Q: What does ML-r2SCAN with HSE06 band edges give for a VNi$_2$/H-terminated diamond(001) Schottky contact (remark: this method failed a lab check)?
A: The electron barrier is 4.74 eV.

Q: What does ML-r2SCAN with HSE06 band edges give for a ZrRuSi/AlN(10$\bar{1}$0) Schottky contact (remark: this method failed a lab check)?
A: The electron barrier is 2.67 eV.

Q: What does ML-r2SCAN with HSE06 band edges give for a V$_3$Rh/CdSe(10$\bar{1}$0) Schottky contact (remark: this method failed a lab check)?
A: The electron barrier is -0.20 eV.

Q: What does ML-r2SCAN with HSE06 band edges give for NbRh3 on InP(110) (remark: this method failed a lab check)?
A: The electron barrier is 0.41 eV.